Surrogate-model predictions

diamond (carbon), complex formed by Li on a lattice site and the Co interstitial (Li_{C}–Co_{i}) by ML-DFT-HSE06 (remark: shallow levels aren't counted) -> (+1/0) thermodynamic transition level above the valence band edge 0.84 eV
beta-gallia (C2/m), complex formed by substitutional Mo on the Ga site and substitutional Zn on the Ga site (Mo_{Ga}–Zn_{Ga}) by surrogate DFT-HSE06 -> binding energy (Mo_{Ga}^{0} + Zn_{Ga}^{-1} -> (Mo_{Ga}-Zn_{Ga})^{-1}, positive means attraction) 0.05 eV
α-aluminium oxide, complex formed by substitutional Cl on the O site and substitutional Li on the Al site (Cl_{O}–Li_{Al}) by ML-DFT-HSE06 (remark: shallow levels aren't counted) -> (+2/+1) thermodynamic transition level above the valence band edge 0.52 eV
hexagonal lanthanum(III) oxide (P-3m1), complex formed by substitutional W on the La site and the Ni interstitial (W_{La}–Ni_{i}) by ML-estimated DFT-HSE06 (remark: shallow levels aren't counted) -> (+2/+1) thermodynamic transition level below the conduction band edge 2.44 eV
rutile germanium oxide, complex formed by substitutional As on the O site and substitutional Se on the O site (As_{O}–Se_{O}) by estimated DFT-HSE06 -> binding energy (As_{O}^{+5} + Se_{O}^{0} -> (As_{O}-Se_{O})^{+5}, positive means attraction) 1.16 eV
alpha-stannous oxide (P4/nmm), complex formed by substitutional In on the Sn site and substitutional Sb on the Sn site (In_{Sn}–Sb_{Sn}) by ML-DFT-HSE06 -> binding energy (Fermi energy at the conduction band edge, positive means attraction) 0.24 eV
4H-silicon carbide, complex formed by substitutional S on the C site and the Co interstitial (S_{C}–Co_{i}) by ML-estimated DFT-HSE06 -> binding energy (S_{C}^{0} + Co_{i}^{0} -> (S_{C}-Co_{i})^{0}, positive means attraction) 0.91 eV
bulk 2H-tungsten diselenide (P63/mmc), interstitial Te diffusion, charge state -2 by ML-DFT-HSE06 -> migration barrier 1.35 eV
2H-molybdenum(IV) sulfide, complex formed by substitutional Na on the Mo site and a S-site vacancy (Na_{Mo}–V_{S}) by ML-predicted DFT-HSE06 -> binding energy (Na_{Mo}^{-1} + V_{S}^{0} -> (Na_{Mo}-V_{S})^{-1}, positive means attraction) 1.54 eV
orthorhombic yttrium trifluoride (Pnma), interstitial Sn diffusion, charge state +4 by estimated DFT-r2SCAN -> migration barrier 2.09 eV
sinoite (disilicon dinitride oxide), complex formed by the H interstitial and the Na interstitial (H_{i}–Na_{i}) by ML-predicted DFT-HSE06 (remark: shallow levels aren't counted) -> (+2/0) thermodynamic transition level above the valence band edge 2.74 eV
zinc-blende gallium(III) arsenide (F-43m), interstitial S diffusion, charge state +2 by ML-predicted DFT-HSE06 -> migration barrier 1.17 eV
fcc platinum (Fm-3m), vacancy-mediated O diffusion on the Pt sublattice by surrogate DFT-r2SCAN -> migration barrier 0.79 eV
monoclinic HfO2 (P21/c), C on O's site next to W on Hf's site by ML-DFT-HSE06 -> binding energy (C_{O}^{+3} + W_{Hf}^{+1} -> (C_{O}-W_{Hf})^{+4}, positive means attraction) 0.51 eV
diamond cubic silicon (Fd-3m), complex formed by the C interstitial and the Cu interstitial (C_{i}–Cu_{i}) by surrogate DFT-HSE06 -> binding energy (Fermi energy at the valence band edge, positive means attraction) 0.48 eV
cubic Y2O3 (Ia-3), C on O's site next to Si on Y's site by ML-estimated DFT-HSE06 -> binding energy (C_{O}^{+2} + Si_{Y}^{+1} -> (C_{O}-Si_{Y})^{+3}, positive means attraction) 2.64 eV
zinc-blende cadmium telluride, complex formed by substitutional P on the Te site and the Cr interstitial (P_{Te}–Cr_{i}) by ML-predicted DFT-HSE06 -> binding energy (neutral defects, positive means attraction) 0.84 eV
bixbyite In2O3 (Ia-3), Cu on In's site next to interstitial Ni by surrogate DFT-HSE06 -> binding energy (Cu_{In}^{-1} + Ni_{i}^{+2} -> (Cu_{In}-Ni_{i})^{+1}, positive means attraction) 1.83 eV
α-quartz SiO2 (P3221), P on Si's site next to interstitial Cu by ML-estimated DFT-HSE06 -> binding energy (P_{Si}^{+1} + Cu_{i}^{-1} -> (P_{Si}-Cu_{i})^{0}, positive means attraction) 2.72 eV
HZO (Pc), complex formed by substitutional W on the Zr site and substitutional Y on the Zr site (W_{Zr}–Y_{Zr}), ordered arrangement of the alloy atoms by ML-DFT-HSE06 -> binding energy (Fermi level at the host's own trapped hole's level, positive means attraction) 0.11 eV
ZnSe (F-43m), Mo migration by the interstitial mechanism, zinc-blende, charge 0 by ML-predicted DFT-r2SCAN -> migration barrier 1.07 eV
zinc-blende InP (F-43m), As on In's site next to N on P's site by surrogate DFT-HSE06 -> binding energy (neutral defects, positive means attraction) 0.62 eV
InGaZnO4 (P2/m), La on Ga's site next to Sr on Ga's site, an ordered alloy by ML-estimated DFT-HSE06 -> binding energy (La_{Ga}^{0} + Sr_{Ga}^{-1} -> (La_{Ga}-Sr_{Ga})^{-1}, positive means attraction) 0.13 eV
wurtzite gallium(III) nitride (P63mc), vacancy-mediated Se diffusion on the N sublattice, charge state 0 by ML-DFT-r2SCAN -> migration barrier 4.53 eV
CuAu-I ordered As2GaIn (P-4m2), complex formed by substitutional Cd on the Ga site and a Ga-site vacancy (Cd_{Ga}–V_{Ga}), ordered arrangement of the alloy atoms by ML-DFT-HSE06 -> binding energy (neutral defects, positive means attraction) 0.31 eV
rutile SnO2 (P42/mnm), Mg on Sn's site next to S on O's site by ML-DFT-HSE06 (remark: shallow levels aren't counted) -> (+5/+4) thermodynamic transition level below the conduction band edge 2.33 eV
wurtzite ZnO (P63mc), Ag on Zn's site next to Se on O's site by ML-DFT-HSE06 -> binding energy (Ag_{Zn}^{+1} + Se_{O}^{0} -> (Ag_{Zn}-Se_{O})^{+1}, positive means attraction) 1.01 eV
zinc-blende GaP (F-43m), Ba on Ga's site next to Ca on Ga's site by ML-predicted DFT-HSE06 (remark: shallow levels aren't counted) -> (-1/-2) thermodynamic transition level above the valence band edge 0.92 eV
magnesia (Fm-3m), complex formed by substitutional Ni on the Mg site and substitutional Ti on the Mg site (Ni_{Mg}–Ti_{Mg}) by surrogate DFT-HSE06 (remark: shallow levels aren't counted) -> (-1/-2) thermodynamic transition level above the valence band edge 6.18 eV
wurtzite AlN (P63mc), Ca on Al's site next to Fe on Al's site by ML-estimated DFT-HSE06 -> binding energy (Ca_{Al}^{0} + Fe_{Al}^{0} -> (Ca_{Al}-Fe_{Al})^{0}, positive means attraction) 0.44 eV
sphalerite (zinc(II) sulfide), complex formed by substitutional O on the S site and the F interstitial (O_{S}–F_{i}) by surrogate DFT-HSE06 -> binding energy (O_{S}^{0} + F_{i}^{0} -> (O_{S}-F_{i})^{0}, positive means attraction) 0.78 eV
zinc-blende boron nitride, complex formed by substitutional Mg on the B site and a B-site vacancy (Mg_{B}–V_{B}) by ML-DFT-HSE06 -> binding energy (Mg_{B}^{-1} + V_{B}^{-2} -> (Mg_{B}-V_{B})^{-3}, positive means attraction) -0.16 eV